Compound	Symmetry	Method	Result
NaBaAgSiO₄	I4̄	ML-r2SCANh	electronic dielectric constant 3.24
C₂H₅AgN₂O₅	P2₁	ML-HSE06	electronic dielectric constant 2.70
Sc₄O₅Br₂	P3̄	ML-r2SCAN	optical dielectric constant calculated with r2SCAN 4.12
Ag₂₆Te₇O₃₄	P2	ML-r2SCAN	optical dielectric constant calculated with r2SCAN 6.35
NaLu(BH₄)₄	R3̄m	ML-HSE06	electronic dielectric constant 2.42
Al₁₂MgSe₁₁	P3m1	ML-r2SCAN	optical dielectric constant calculated with r2SCAN 5.97
SiAs₂S₄	C2	ML-HSE06	electronic dielectric constant 5.56
Zn3BeS4	Pmn21	ML-r2SCAN	electronic dielectric constant 5.31
CaMoP2O7	P-1	ML-HSE06	electronic dielectric constant 3.04
V₂HgPb₄O₁₂	R3̄	ML-r2SCAN and r2SCAN+rVV10	electronic dielectric constant 6.57
RaSi₄As₂S₇	P2₁/c	ML-r2SCAN	electronic dielectric constant 5.21
ThNF	R3̄m	ML-r2SCAN	optical dielectric constant calculated with r2SCAN 4.94